Surrogate-model predictions

With estimated HSE06, we obtain for Ge on Si's site next to Sb on C's site in 4H-SiC an energy released by the reaction Ge_Si(0) + Sb_C(+2) → Ge_Si–Sb_C(+2) of -0.14 eV.
With estimated HSE06, we obtain for Cu at a site normally held by Ga with the Mn_Ga substitutional defect as its nearest neighbour in wurtzite GaN an equilibrium binding energy at the conduction band's bottom of -0.88 eV.
Calculations on Ca substituting for Al next to Na at an Al site in wurtzite AlN (P63mc) with estimated HSE06 yield a neutral complex dissociation energy of 0.69 eV.
With ML-HSE06, we obtain for the first-neighbour pair formed by Be substituting for Ga and an interstitial As atom in zinc-blende GaAs (F-43m) a binding energy (positive if they attract) (Fermi level at mid-gap) of 0.9 eV.
With surrogate HSE06, we obtain for a hydrogen interstitial beside zinc replacing a lanthanum atom in rhombohedral LaAlO3 a binding energy (positive if they attract) (between neutral defects) of 5.79 eV.
With ML-estimated HSE06, we obtain for C replacing a Si atom next to an extra, interstitial Si atom in Si-I a binding energy (positive if they attract) (C_Si(0) + Si_i(0) → C_Si–Si_i(0)) of 1.39 eV.
Calculations on an extra, interstitial beryllium atom paired with a gallium atom at an interstitial site in beta-Ga2O3 (C2/m) with surrogate HSE06 yield a binding energy with pair and constituents neutral of 0.72 eV.
Calculations on the first-neighbour pair formed by Si at a site normally held by Hf and a single Sc atom replacing Hf in monoclinic HfO2 (P21/c) with estimated HSE06 yield a complex binding energy, Sc_Hf(-1) + Si_Hf(0) → Sc_Hf–Si_Hf(-1) of 0.25 eV.
With surrogate HSE06, we obtain for Li at an interstitial site and the H_i defect on neighbouring sites in zinc-blende InP an association energy for H_i(+1) + Li_i(+1) → H_i–Li_i(+2) of -0.23 eV.
With ML-predicted HSE06, we obtain for the V_Ge defect immediately neighbouring substitutional Pt on the Ge site in zinc-blende SiGe (an ordered alloy) a charge-conserving binding energy for Pt_Ge(-1) + v_Ge(-1) → Pt_Ge–v_Ge(-2) of 1.18 eV.
Calculations on the C_S-K_i pair in bulk 2H-MoS2 with estimated HSE06 yield a binding energy in the neutral charge state of 1.54 eV.
Calculations on a nearest-neighbor pair of interstitial carbon and a molybdenum atom occupying a boron site in bulk hexagonal BN with ML-predicted HSE06 yield a binding energy for Mo_B(+2) + C_i(+1) → Mo_B–C_i(+3) of 0.17 eV.
With surrogate HSE06, we obtain for Ta substituting for Be next to La substituting for Be in wurtzite BeO (P63mc) a neutral complex dissociation energy of 2.39 eV.
Calculations on the Ge_Hf-Te_O complex in Hf0.5Zr0.5O2 in hafnia's polar orthorhombic form, with Hf and Zr in alternate (001) planes with estimated HSE06 yield an association energy for Ge_Hf(0) + Te_O(+4) → Ge_Hf–Te_O(+4) of 1.94 eV.
Calculations on the nearest-neighbour configuration of the Cu interstitial and the Zn interstitial in wurtzite ZnO (P63mc) with surrogate HSE06 yield a binding energy (attraction positive) for Cu_i(+1) + Zn_i(+2) + 2 e⁻ → Cu_i–Zn_i(+1) of -0.19 eV.
With ML-predicted HSE06, we obtain for the I_As-Na_In complex in CuAu-I ordered InGaAs2 (an ordered alloy) a binding energy for all-neutral constituents of 2.59 eV.